## Gd8MnAl7O24 in P-1, (1-10) surface
ML-r²SCAN results
ionization potential: 5.20 eV

## MgPdInSi in P3m1
ML-r²SCAN results
plasma energy: 5.59 eV